Surrogate-model predictions for possibly hypothetical materials (not calculations):

crystal  symmetry  case  theory  remark  transition level above valence band (0/-1) [eV]
monoclinic Zn2Al2Te3Se  C2, No. 5  substitutional nitrogen impurity at the selenium site (NSe)  ML-r²SCAN+rVV10 with HSE06 band edges  further charges may be stable  0.06
BaHfN2  Cmce  Hf on N's site  ML-r²SCAN with HSE06 band edges  further charges may be stable  2.15
tetragonal AgHg2GaS4  I-42m, No. 121  substitutional cobalt impurity at the gallium site (CoGa)  ML-DD-RSH-CAM  further charges may be stable  0.42
monoclinic SrAl3GaAs8  Pc, No. 7  substitutional carbon impurity at the arsenic site (CAs)  ML-HSE  further charges may be stable  0.09
rhombohedral ZnTiO3  R3c, No. 161  substitutional iron impurity at the zinc site (FeZn)  ML-HSE  further charges may be stable  3.99
orthorhombic Ag2SnTeSe2  Cmc21, No. 36  substitutional chromium impurity at the tin site (CrSn)  ML-r²SCAN+rVV10 with HSE06 band edges  further charges may be stable  0.56
GeAsSe  Pnna  O on Se's site  ML-HSE  further charges may be stable  2.03
orthorhombic SeP  P212121, No. 19  substitutional carbon impurity at the phosphorus site (CP)  ML-HSE  further charges may be stable  0.74
tetragonal BaWO4  P4/nbm, No. 125  oxygen-site vacancy (VO)  ML-r²SCAN with HSE06 band edges  further charges may be stable  5.32
monoclinic Cu6Zn3Sn3Se4S8  Cm, No. 8  substitutional vanadium impurity at the tin site  ML-r²SCAN with HSE06 band edges  further charges may be stable  0.63
hexagonal GaTe  P63/mmc, No. 194  substitutional fluorine impurity at the tellurium site (FTe)  ML-r²SCAN+rVV10 with HSE06 band edges  further charges may be stable  0.20
Ba2LaAg5Te6  C2/m  Ba on La's site  ML-HSE  further charges may be stable  0.00
monoclinic Cu2SrSiSeS3  Cm, No. 8  sulfur-site vacancy (VS)  ML-DD-RSH-CAM  further charges may be stable  2.58
PtO2  R-3m  interstitial H  ML-HSE  further charges may be stable  2.44
CdSnSbP  Cc  Ga on Sn's site  ML-HSE  further charges may be stable  0.01
monoclinic La4Al2O9  P21/c, No. 14  substitutional indium impurity at the lanthanum site (InLa)  ML-r²SCAN with HSE06 band edges  further charges may be stable  4.60
monoclinic La2SiO5  C2/c, No. 15  substitutional magnesium impurity at the lanthanum site (MgLa)  ML-r²SCAN with HSE06 band edges  further charges may be stable  1.52
monoclinic AsSe2  C2, No. 5  substitutional fluorine impurity at the selenium site (FSe)  ML-DD-RSH-CAM  further charges may be stable  1.34
tetragonal CaGeP2  I-42d, No. 122  germanium-on-phosphorus antisite defect (GeP)  ML-DD-RSH-CAM  further charges may be stable  0.74
La2O2Se  P-3m1  V on La's site  ML-HSE  further charges may be stable  2.17
monoclinic Ca4Al2Si2O11  C2, No. 5  substitutional nitrogen impurity at the oxygen site (NO)  ML-r²SCAN with HSE06 band edges  further charges may be stable  1.78
hexagonal SrNb2O6  P63/mcm, No. 193  oxygen-site vacancy (VO)  ML-HSE  further charges may be stable  4.49
Sc2Mo3O12  Pbcn  C on O's site  ML-HSE  further charges may be stable  3.78
rhombohedral MoSeS  R3m, No. 160  substitutional niobium impurity at the molybdenum site (NbMo)  ML-HSE  further charges may be stable  0.07